trigonal CaMg<sub>2</sub>Bi<sub>2</sub>(0001) contacted by TiSi<sub>2</sub>(001) [Cmcm], coincidence cell 2 by ML-r2SCAN+rVV10 with HSE06 band edges (remark: this method failed a lab check) → Schottky barrier to the conduction band 0.89 eV